To the reader: each result here is what a machine-learned model estimates the named functional would give, not a calculation or measurement. Some random noise has been added.

Result for the H_i defect where Ga meets SiGe(001) (remark: an idealized interface), surrogate r2SCAN meta-GGA level, best-site segregation energy (interface minus semiconductor interior): -0.9 eV.
For the Ga/Si(110) interface with B at a site normally held by Si (remark: an idealized interface), surrogate r2SCAN meta-GGA gives the segregation energy as about -0.4 eV.
The surrogate r2SCAN meta-GGA segregation energy (energy change on moving the dopant from inside the semiconductor to its most stable interface site) for one O atom in an interstitial position at the buried interface of Ir (fcc)-covered Si(111) (remark: an idealized interface) is -0.27 eV.
Density functional theory with surrogate r2SCAN meta-GGA puts the solute segregation energy (energy with the dopant at its preferred interface site less that with it in the semiconductor) for an extra Mo atom between lattice sites at an interface site in the Cu/Ge(110) stack (remark: an idealized interface) at about -2.00 eV.
The short answer is that the surrogate r2SCAN meta-GGA dopant segregation energy (best interface site relative to the semiconductor interior, negative if the interface is preferred) for the V (bcc)/Ge(001) interface with Ga on the Ge sublattice (remark: an idealized interface) is -0.8 eV.
Question: For the In-on-Si substitution at the Si(001) face beneath a layer of In0.9P0.1O1.6 (remark: an idealized interface; a learned potential made the glass), what is the best-site segregation energy (interface minus semiconductor interior) in surrogate r2SCAN meta-GGA? Answer: 0.2 eV.
Question: For the Hf3Si2/Si(111) heterointerface hosting substitutional Sn (remark: an idealized interface), what is the dopant segregation energy in surrogate r2SCAN meta-GGA? Answer: -0.4 eV.
